## KPrS₂ in R3̄m
ML-r²SCAN+rVV10 shifted to the HSE06 gap results
ordinary-ray index of refraction at a wavelength of 589 nm: 2.3

## CuLi₂I in P3
ML-r²SCAN+rVV10 shifted to the HSE06 gap results
ordinary-ray index of refraction at a wavelength of 589 nm: 3.0

## Ba₁₄Pb₃Se₈S₉ in P4̄2m
ML-r²SCAN+rVV10 shifted to the HSE06 gap results
ordinary-ray index of refraction at a wavelength of 589 nm: 2.6

## MgZn₃(SiO₃)₄ in R3̄
ML-r²SCAN shifted to the HSE06 gap results
ordinary-ray index of refraction at a wavelength of 589 nm: 1.7

## Ni₅V(PO₄)₆ in R3
ML-r²SCAN+U shifted to the HSE06 gap results
ordinary-ray index of refraction at a wavelength of 589 nm: 1.4

## YInS₂F₂ in P4̄m2
ML-r²SCAN shifted to the HSE06 gap results
ordinary-ray index of refraction at a wavelength of 589 nm: 2.4

## Sc₃(SeO₃)₄F in P6₃
ML-r²SCAN shifted to the HSE06 gap results
ordinary-ray index of refraction at a wavelength of 589 nm: 1.9

## Zn₂SiS₄ in I4̄2m
ML-r²SCAN shifted to the HSE06 gap results
ordinary-ray index of refraction at a wavelength of 589 nm: 2.3

## LaCrTeO6 in P-31c
ML-r²SCAN+U shifted to the HSE06 gap results
ordinary-ray index of refraction at a wavelength of 589 nm: 2.0

## Gd₂H₂ICl₃ in P3m1
ML-r²SCAN+rVV10 shifted to the HSE06 gap results
ordinary-ray index of refraction at a wavelength of 589 nm: 2.1

## BaMgSnF₆ in P3
ML-r²SCAN shifted to the HSE06 gap results
ordinary-ray index of refraction at a wavelength of 589 nm: 1.7

## Ba₄CaTe₅ in R3̄m
ML-r²SCAN+rVV10 shifted to the HSE06 gap results
ordinary-ray index of refraction at a wavelength of 589 nm: 2.6

## KCd₂Mg₂As₂P in R3̄m
ML-r²SCAN shifted to the HSE06 gap results
ordinary-ray index of refraction at a wavelength of 589 nm: 3.4

## Sr₂GaRuO₆ in R3̄m
ML-r²SCAN shifted to the HSE06 gap results
ordinary-ray index of refraction at a wavelength of 589 nm: 2.5

## Sr5P2OS in P4/mmm
ML-r²SCAN+rVV10 shifted to the HSE06 gap results
ordinary-ray index of refraction at a wavelength of 589 nm: 2.7

## YTl2BF11 in R-3m
ML-r²SCAN shifted to the HSE06 gap results
ordinary-ray index of refraction at a wavelength of 589 nm: 1.6

## Sr₃NbN₃ in P6₃/m
ML-r²SCAN shifted to the HSE06 gap results
ordinary-ray index of refraction at a wavelength of 589 nm: 2.3

## YBiO₂F₂ in P4̄m2
ML-r²SCAN shifted to the HSE06 gap results
ordinary-ray index of refraction at a wavelength of 589 nm: 2.1

## Bi₂Cu₂HfO₄S₂ in I4/mmm
ML-r²SCAN shifted to the HSE06 gap results
ordinary-ray index of refraction at a wavelength of 589 nm: 3.3

## GeS in R3m
ML-r²SCAN+rVV10 shifted to the HSE06 gap results
ordinary-ray index of refraction at a wavelength of 589 nm: 5.4

## Sr₄Er₃Ta₃TeSe₂Br₈ in P3m1
ML-r²SCAN+rVV10 shifted to the HSE06 gap results
ordinary-ray index of refraction at a wavelength of 589 nm: 3.2

## Mg₃Sb₄Te₃As₂ in R3m
ML-r²SCAN+rVV10 shifted to the HSE06 gap results
ordinary-ray index of refraction at a wavelength of 589 nm: 4.9

## Na₇PmAlN₇O₂₄ in R3c
ML-r²SCAN shifted to the HSE06 gap results
ordinary-ray index of refraction at a wavelength of 589 nm: 1.6

## MgZnGe₂As₄ in I4̄
ML-r²SCAN+rVV10 shifted to the HSE06 gap results
ordinary-ray index of refraction at a wavelength of 589 nm: 4.1

## Rb₆BiSb in P6̄m2
ML-r²SCAN shifted to the HSE06 gap+SOC results
ordinary-ray index of refraction at a wavelength of 589 nm: 2.1

## Sc₂Sn₃PbS₁₂ in P3̄1m
ML-r²SCAN+rVV10 shifted to the HSE06 gap results
ordinary-ray index of refraction at a wavelength of 589 nm: 3.3

## Rb₄IrO₄ in I4/m
ML-r²SCAN shifted to the HSE06 gap results
ordinary-ray index of refraction at a wavelength of 589 nm: 2.0

## K₂La₂P₂O in I4/mmm
ML-r²SCAN shifted to the HSE06 gap results
ordinary-ray index of refraction at a wavelength of 589 nm: 3.0

## BaCo₃Mn₄O₁₂ in P6̄m2
ML-r²SCAN+U shifted to the HSE06 gap results
ordinary-ray index of refraction at a wavelength of 589 nm: 2.8

## CaZrV₂O₈ in P3̄m1
ML-r²SCAN shifted to the HSE06 gap results
ordinary-ray index of refraction at a wavelength of 589 nm: 2.0

## Rb₄USe₅ in I4/m
ML-r²SCAN+rVV10 shifted to the HSE06 gap results
ordinary-ray index of refraction at a wavelength of 589 nm: 2.7

## La₃CdAlTe₇ in P6₃
ML-r²SCAN+rVV10 shifted to the HSE06 gap results
ordinary-ray index of refraction at a wavelength of 589 nm: 3.4